ML estimates for known or invented materials (not first-principles results)

Calculations on TiMnAl2 (space group Cmcm, #63) with ML-r2SCAN yield a Poisson's ratio σ of 0.22. With ML-r2SCAN, we obtain for Ru21In2B6 (space group Fmm2, #42) a Poisson's ratio σ of 0.31. Calculations on ZrAlZn4Cu (space group P4_2/mnm, #136) with ML-r2SCAN yield a Poisson's ratio σ of 0.28. With ML-r2SCAN, we obtain for Ba3Ag2 (space group R-3c, #167) a Poisson's ratio σ of 0.30. With ML-r2SCAN, we obtain for TiPoO4 (space group Pnna) a Poisson's ratio σ of 0.31. With ML-r2SCAN, we obtain for ScCo2Pt (space group Pmmn) a Poisson's ratio σ of 0.33. With ML-r2SCAN, we obtain for Rh3NiAg4 (space group P4/mmm, #123) a Poisson's ratio σ of 0.34. With ML-r2SCAN+rVV10, we obtain for La5MnGeTe3 (space group P3m1, #156) a Poisson's ratio σ of 0.28. Calculations on SrRhPdZn2 (space group Imm2) with ML-r2SCAN yield a Poisson's ratio σ of 0.35. Calculations on CdIn2Te2Se2 (space group P1, #1) with ML-r2SCAN+rVV10 yield a Poisson's ratio σ of 0.29. With ML-r2SCAN+U, we obtain for CaAl2Te4 (space group Pnma, #62) a Poisson's ratio σ of 0.29. Calculations on BaCo2(PO4)2 (space group P-3) with ML-r2SCAN+U yield a Poisson's ratio σ of 0.36. With ML-r2SCAN, we obtain for Sc2Zn3Al (space group Cm, #8) a Poisson's ratio σ of 0.22. With ML-r2SCAN, we obtain for La3V2Se (space group Cmmm, #65) a Poisson's ratio σ of 0.29. Calculations on Nb2NiS2 (space group P-3m1) with ML-r2SCAN+rVV10 yield a Poisson's ratio σ of 0.31. With ML-r2SCAN, we obtain for Ba2Ca3Mg9Pt2 (space group P31m) a Poisson's ratio σ of 0.32.